These calculated values have been blurred a little, so none is exact

Q: What does approximate HSE06 give for one Ca atom in place of a host Ga atom with the Hf_Ga substitutional defect as its nearest neighbour in β-Ga2O3?
A: The reaction energy gain for Ca_Ga(0) + Hf_Ga(+1) → Ca_Ga–Hf_Ga(+1) is 0.7 eV.

Task: estimate the approximate HSE06 result for a complex of calcium in place of one aluminum atom and chlorine in place of one oxygen atom in corundum (Al2O3).
Answer: energy released by the reaction Ca_Al(-1) + Cl_O(+1) → Ca_Al–Cl_O(0) 1.13 eV